Surrogate-model predictions

ML-estimated HSE06 hybrid DFT gives interstitial Co neighboring interstitial Mn in diamond cubic silicon (remark: shallow levels aren't counted) a donor level (+/0) below E_c of 0.33 eV. ML-predicted HSE06 hybrid DFT predicts that a Li atom occupying an Al lattice site neighboring a Li atom occupying an Al lattice site in α-alumina in R-3c, rhombohedral (remark: shallow levels aren't counted) has an acceptor level (0/-) below E_c of 6.6 eV. ML-predicted HSE06 hybrid DFT predicts that a Mo atom occupying a Si lattice site neighboring a N monovacancy in sinoite (disilicon dinitride oxide) (remark: shallow levels aren't counted) has a double donor level (2+/+) below E_c of 5.46 eV.